To the reader: each result here is what a machine-learned model estimates the named functional would give, not a calculation or measurement. Some random noise has been added.

System: an interstitial Li atom at the boundary between Si (110) and a film of CaSi (remark: an idealized interface); functional: ML-predicted r²SCAN; solute segregation energy (energy with the dopant at its preferred interface site less that with it in the semiconductor): -0.1 eV.
Within the ML-predicted r2SCAN+rVV10 approximation, the relaxed separation energy per unit area for Pt (111) on CeO₂ (111) (fluorite type) with C at a dose of 5.6e14 cm^-2 trapped beneath the film (remark: this method failed a lab check: a work of adhesion's change between two substrates) takes the value 1.6 J/m^2.
With exchange and correlation described by ML-predicted HSE06, the binding energy (energy released on pairing) for neutral pair from neutral constituents for a vacancy of Ce next to interstitial Li in ceria (CeO2) (Fm-3m) is 4.6 eV.
For the best-site segregation energy of an extra Sc atom between lattice sites at the Nb₃In (relaxed from COD 1538629)/Si (111) interface (remark: an idealized interface), ML-predicted r²SCAN yields about -2.2 eV.
System: a single Na interstitial at the SiGe (110) face beneath a layer of Sn (remark: an idealized interface); functional: ML-predicted r²SCAN; segregation energy (energy change on moving the dopant from inside the semiconductor to its most stable interface site): about -0.7 eV.
Note on NiAl (110) on WB (110) (α-MoB type) with C at a coverage of 1/3 ML between them (remark: this method has passed no lab check, and failed one on pairs that react): separation energy per unit area (after relaxation, impurity kept on the side that minimizes the energy) with ML-predicted r2SCAN+rVV10 is about 3.1 J/m^2.
The ML-predicted HSE06 binding energy (positive if they attract) (between neutral defects) for the (P_{Al}–Hf_{Al}) defect complex in corundum (Al2O3) is about 2.4 eV.
The table lists the ML-predicted r²SCAN relaxed work of adhesion for CoAl (110) in contact with MgO (001) (rock salt type) across an interface containing a sheet density of 9.5e14 N atoms per cm² (remark: not checked against measurements) as 0.9 J/m^2.
